Sr-Zn-Sn-Hg compound Sr₂ZnSnHg (space group P2₁/m) by ML-r2SCAN+rVV10 -> AU 0.50
Sc-Ru-Ir-Ni compound ScRuIrNi (space group Pmmm) by ML-r²SCAN -> AU 0.98
cesium tin chloride Cs₂SnCl₆ (space group Fm3̄m) by ML-r2SCAN+rVV10 -> AU 0.41
Ba3SeS2 (space group R-3) by ML-r2SCAN+rVV10 -> AU 0.78
Hf-Ti-Fe-Mo compound Hf₂Ti₂Fe₅Mo (space group P4/mmm) by ML-r²SCAN -> AU 0.38
CuH₁₀C₁₀As₂O₂I (space group C2) by ML-r2SCAN+rVV10 -> AU 2.9
Sc3AuSi3 (space group Imm2) by ML-r²SCAN -> AU 0.30
Ca14LaZn2Au4 (space group P4/mmm) by ML-r²SCAN -> AU 0.31
palladium silver germanide Pd₂AgGe (space group Fm3̄m) by ML-r²SCAN -> AU 9.0
NaAlMo2O8 (space group P-1) by ML-r²SCAN -> AU 1.65
Y₆P₃Pd₂S (space group C2/m) by ML-r²SCAN -> AU 0.52
barium nickel silicide BaNiSi₃ (space group Cmcm) by ML-r²SCAN -> AU 0.254
zinc platinum oxide ZnPt₃O₇ (space group Pmn2₁) by ML-r2SCAN+U -> AU 3.3
Y-Co-Ga compound Y₃CoGa₃ (space group P4̄) by ML-r²SCAN -> AU 0.56
Zn2Ge2Ir7Rh (space group Fm-3m) by ML-r²SCAN -> AU 0.275
lanthanum chromium telluride LaCr₂Te₅ (space group P1̄) by ML-r²SCAN -> AU 0.87